{"formula": "Ba2V10ZnGe6N2", "sg": "Pm, #6", "xc": "ML-r²SCAN", "remark": "without LO-TO splitting", "highest phonon wavenumber at q = 0 (without LO–TO splitting) [1/cm]": 616}